{"formula": "FrPtRbSe2", "sg": "Imm2, No. 44", "xc": "ML-HSE", "predicted band gap Eg [eV]": 2.06}
{"formula": "NiPtIrO6", "sg": "P-31c", "xc": "ML-HSE", "predicted band gap Eg [eV]": 0.69}
{"formula": "Bi6Cl2IO14Sb", "sg": "Imm2, No. 44", "xc": "ML-G0W0 with spin-orbit coupling", "predicted band gap Eg [eV]": 3.29}
{"formula": "FK2Te", "sg": "Pmmn, No. 59", "xc": "ML-HSE", "predicted band gap Eg [eV]": 1.38}
{"formula": "Br2GeLu2", "sg": "R-3m, No. 166", "xc": "ML-HSE", "predicted band gap Eg [eV]": 0.52}
{"formula": "GaP2Tl", "sg": "I-42d, No. 122", "xc": "ML-G0W0 with spin-orbit coupling", "predicted band gap Eg [eV]": 1.03}
{"formula": "CrLaO9PuSe", "sg": "C2, No. 5", "xc": "ML-HSE", "predicted band gap Eg [eV]": 2.61}
{"formula": "Ba2CuTe4", "sg": "P-1", "xc": "ML-HSE", "predicted band gap Eg [eV]": 0.00}
{"formula": "Cu3F2Se2", "sg": "P21/c, No. 14", "xc": "ML-HSE", "predicted band gap Eg [eV]": 0.49}
{"formula": "Cs7NaCe4Ag8Se16", "sg": "Pmn21", "xc": "an ML model of an optimally tuned hybrid with spin-orbit coupling", "predicted band gap Eg [eV]": 1.60}
{"formula": "CsNbSBr4", "sg": "C2", "xc": "ML-HSE", "predicted band gap Eg [eV]": 2.67}
{"formula": "LiPaAsN", "sg": "P4/nmm", "xc": "ML-HSE", "predicted band gap Eg [eV]": 0.62}
{"formula": "As5Nb2O9Sr3Y3", "sg": "Pmc21, No. 26", "xc": "ML-HSE", "predicted band gap Eg [eV]": 0.09}
{"formula": "MgS4Se", "sg": "Pnma, No. 62", "xc": "ML-GW (G₀W₀@r2SCAN)", "predicted band gap Eg [eV]": 3.20}
{"formula": "BrCdHS", "sg": "P63mc, No. 186", "xc": "an ML model of an optimally tuned hybrid with spin-orbit coupling", "predicted band gap Eg [eV]": 4.27}
{"formula": "C15H14O2S", "sg": "P-1, No. 2", "xc": "ML-HSE", "predicted band gap Eg [eV]": 3.71}
{"formula": "BBaS3", "sg": "P21/c, No. 14", "xc": "ML-HSE", "predicted band gap Eg [eV]": 3.31}
{"formula": "FMnO4Se", "sg": "C2/c, No. 15", "xc": "ML-HSE", "predicted band gap Eg [eV]": 3.00}
{"formula": "O5ScTaTi", "sg": "P21/c, No. 14", "xc": "ML-HSE", "predicted band gap Eg [eV]": 1.43}
{"formula": "La3SiTe2", "sg": "C2/c, No. 15", "xc": "ML-HSE", "predicted band gap Eg [eV]": 0.00}
{"formula": "ordered ScSe0.5S0.5", "sg": "R-3m, No. 166", "xc": "ML-HSE", "predicted band gap Eg [eV]": 0.00}
{"formula": "C2N2RuS2", "sg": "C2/m, No. 12", "xc": "ML-HSE", "predicted band gap Eg [eV]": 2.52}
{"formula": "Cd3STe2", "sg": "P3m1, No. 156", "xc": "ML-HSE", "predicted band gap Eg [eV]": 0.95}
{"formula": "Bi5Ca2W2", "sg": "P21/c, No. 14", "xc": "ML-HSE06+D3", "predicted band gap Eg [eV]": 0.00}